{"formula": "V6C3N2", "sg": "C2/m", "case": "(001) surface", "xc": "ML-DFT-r2SCAN", "work function [eV]": 4.48}